Machine-learning estimates, not calculations

formula & symmetry & case & method & remark & result \\
\hline
Y3Al5O12 & Ia-3d & Ru migration by the interstitial mechanism, garnet, charge +3 & ML-predicted r2SCAN meta-GGA & - & migration barrier 1.35 eV \\
gallium phosphide & - & interstitial W (W_i) diffusion, +6 charge state & surrogate r2SCAN meta-GGA & - & migration barrier 2.58 eV \\
2H-tungsten disulfide & - & Cl at an interstitial site adjacent to Cu at an interstitial site (Cl_i–Cu_i) & ML-HSE06 hybrid DFT & - & complex binding energy for Fermi energy at the conduction band edge (positive = bound) 0.65 eV \\
germanium & - & Ga substitutional adjacent to a Sb substitutional (GaGe–SbGe) & ML-estimated HSE06 hybrid DFT & - & complex binding energy for Fermi energy at the conduction band edge (positive = bound) 0.44 eV \\
aluminum arsenide & - & interstitial W (W_i) diffusion, +2 charge state & ML-estimated HSE06 hybrid DFT & - & migration barrier 1.33 eV \\
zircon-type hafnium silicate & - & W substitutional on Si adjacent to Be at an interstitial site (W_Si–Be_i) & estimated HSE06 hybrid DFT & shallow levels aren't counted & (-3/-4) defect level above the top of the valence band 7.22 eV \\
MgO & Fm-3m & Ga on Mg's site next to Sc on Mg's site & estimated HSE06 hybrid DFT & shallow levels aren't counted & (+2/0) defect level above the top of the valence band 5.14 eV \\
α-alumina & - & K substitutional on Al adjacent to a La substitutional on Al (KAl–LaAl) & ML-HSE06 hybrid DFT & shallow levels aren't counted & (-1/-2) defect level above the top of the valence band 2.16 eV \\